Machine-learning estimates, not calculations

CoAl(110) on TiSi-terminated Ti5Si3(0001) | ML-r2SCAN+rVV10 (remark: this method has passed no lab check, and failed one on pairs that react) | work of separation: 3.44 J m⁻²
NdSb(100) on a tetragonal YSi2(001) substrate | ML-r2SCAN+rVV10 | work of separation: 1.15 J m⁻²
Fe2B(101) on an YSi(010) substrate | ML-r2SCAN+rVV10 | work of separation: 2.73 J m⁻²
Bi(0001) on Li2SiO3(100) | ML-r2SCAN+rVV10 (remark: this method failed a lab check: a work of adhesion's change between two substrates) | work of separation: 0.21 J m⁻²
Hf(10-11) on a Ta5B6(010) substrate | ML-r2SCAN+rVV10 | work of separation: 5.37 J m⁻²
FeAl6(001) on a Ca2PI(0001) substrate | ML-r2SCAN+rVV10 (remark: this method failed a lab check: work of separation) | work of separation: 0.27 J m⁻²
PdHg(101) on a Nb5B6(010) substrate | ML-r2SCAN+rVV10 | work of separation: 3.33 J m⁻²
Ta2C(10-10) on a Cu3Al(001) substrate | ML-r2SCAN+rVV10 | work of separation: 4.34 J m⁻²
ZnCO3(10-14) on an AlF3(01-12) substrate | ML-r2SCAN+rVV10 | work of separation: 0.79 J m⁻²
P63/mmc Hf(0001) on Fm-3m Rb2TeCl6(111) | ML-r2SCAN+rVV10 (remark: this method failed a lab check: work of separation) | work of separation: 2.02 J m⁻²
Au(111) on a NaYS2(0001) substrate | ML-r2SCAN+rVV10 (remark: this method failed a lab check: work of separation) | work of separation: 0.51 J m⁻²
P63/mmc VP(10-10) on I4/mmm Ba2HfS4(001) | ML-r2SCAN+rVV10 (remark: this method failed a lab check: work of separation) | work of separation: 0.5 J m⁻²